{"compound": "Cs2K4Cd2Sn4O9", "space_group": "P-1", "method": "ML-DFT-r2SCAN", "remark": "without LO-TO splitting", "ω_max(Γ) [cm^-1]": 665}